Machine-learning estimates (not simulated directly).

With ML-PBEsol+SOC, we obtain for Zr2Sc8S9 (space group Pnma) a phonon-limited resistivity at 300 K of 87 μΩ cm.